Estimates for ideal, clean interfaces

According to estimated r2SCAN+rVV10, cubic PtIn$_{2}$(111)/hexagonal Hf$_{2}$S(0001) has a work of separation of 2.91 J/m².
According to estimated r2SCAN+rVV10, Mg(0001) on Mo2C(101) (ζ-Fe2N structure) (remark: this method has passed no lab check, and failed one on pairs that react) has a work of separation of 2.63 J/m².
According to estimated r2SCAN+rVV10, rhombohedral Ni$_{3}$S$_{2}$(10$\bar{1}$1)/InSe(0001) [P6$_{3}$/mmc] (remark: this method failed a lab check: work of separation) has a work of separation of 0.44 J/m².
At the estimated r2SCAN+rVV10 level, tetragonal Pt$_{2}$Si(101)/trigonal TiS$_{2}$(0001) (remark: this method failed a lab check: work of separation) shows a work of separation of 1.09 J/m².
At the estimated r2SCAN+rVV10 level, orthorhombic ZrSi(010)/cubic SrS(100) (remark: this method failed a lab check: work of separation) shows a work of separation of 0.49 J/m².
At the estimated r2SCAN+rVV10 level, cubic DyH$_{2}$(110)/TiSi$_{2}$(010) [Cmcm] shows a work of separation of 2.35 J/m².
According to estimated r2SCAN+rVV10, hexagonal TaSi$_{2}$(0001)/rhombohedral RbTbSe$_{2}$(0001) (remark: this method failed a lab check: work of separation) has a work of separation of 0.38 J/m².
At the estimated r2SCAN+rVV10 level, tetragonal TiH$_{2}$(101)/orthorhombic CoB(001) shows a work of separation of 3.68 J/m².
According to estimated r2SCAN+rVV10, rhombohedral PdCoO$_{2}$(01$\bar{1}$2)/tetragonal TiSb$_{2}$(112) has a work of separation of 1.88 J/m².
According to estimated r2SCAN+rVV10, orthorhombic Ca$_{3}$Ti$_{2}$O$_{7}$(100)/tetragonal ZrO$_{2}$(100) has a work of separation of 1.29 J/m².
At the estimated r2SCAN+rVV10 level, cubic Au(111)/cubic LiI(100) (remark: this method failed a lab check: work of separation) shows a work of separation of 0.5 J/m².
At the estimated r2SCAN+rVV10 level, orthorhombic ZrSi$_{2}$(010)/monoclinic GdNbO$_{4}$(010) (remark: this method failed a lab check: work of separation) shows a work of separation of 1.99 J/m².
At the estimated r2SCAN+rVV10 level, cubic PtSn$_{2}$(111)/trigonal Pr$_{2}$O$_{3}$(0001) (remark: this method failed a lab check: work of separation) shows a work of separation of 0.74 J/m².
According to estimated r2SCAN+rVV10, GaSe(0001) [P6$_{3}$/mmc]/orthorhombic Cu$_{2}$CdSiS$_{4}$(010) has a work of separation of 0.28 J/m².
According to estimated r2SCAN+rVV10, hexagonal WC(11$\bar{2}$0)/cubic K(111) has a work of separation of 1.24 J/m².
At the estimated r2SCAN+rVV10 level, Fdd2 Sr3As4(110) on Pa-3 PtAs2(100) shows a work of separation of 1.27 J/m².
According to estimated r2SCAN+rVV10, cubic Li(100)/hexagonal TiSe(10$\bar{1}$0) has a work of separation of 1.32 J/m².
According to estimated r2SCAN+rVV10, cubic Ti$_{3}$AlN(110)/cubic V$_{3}$Sn(100) has a work of separation of 4.26 J/m².
According to estimated r2SCAN+rVV10, W(110) bonded to GeO$_{2}$(101) (rutile structure) (remark: this method failed a lab check: a work of adhesion's change between two substrates) has a work of separation of 3.18 J/m².
At the estimated r2SCAN+rVV10 level, cubic Bi$_{2}$Ru$_{2}$O$_{7}$(111)/hexagonal Pm(0001) shows a work of separation of 4.45 J/m².
At the estimated r2SCAN+rVV10 level, hexagonal Zr(0001)/cubic RbBr(110) (remark: this method failed a lab check: work of separation) shows a work of separation of 0.63 J/m².
According to estimated r2SCAN+rVV10, tetragonal Ba$_{2}$HfS$_{4}$(001)/monoclinic HfS$_{3}$(001) has a work of separation of 0.32 J/m².
At the estimated r2SCAN+rVV10 level, cubic Au(100)/cubic LiI(111) (remark: this method failed a lab check: work of separation) shows a work of separation of 0.59 J/m².
According to estimated r2SCAN+rVV10, monoclinic TaSe$_{3}$(10$\bar{1}$)/orthorhombic Pt$_{2}$Ge$_{3}$(100) has a work of separation of 1.11 J/m².